Machine-learning estimates, not calculations

* GeO2 (P42/mnm), In migration by the interstitial mechanism, rutile, charge +3: ML-r2SCAN migration barrier 0.54 eV
* GaAs (F-43m), C migration by the interstitial mechanism, zinc-blende, charge -2: estimated r2SCAN migration barrier 1.05 eV
* 3C-SiC (#216), Ru–vacancy pair moving on the Si sublattice, +1 charge state: estimated r2SCAN migration barrier 5.39 eV
* β-Ga2O3 (#12), Sr–vacancy pair moving on the Ga sublattice, -4 charge state: ML-predicted r2SCAN migration barrier 2.34 eV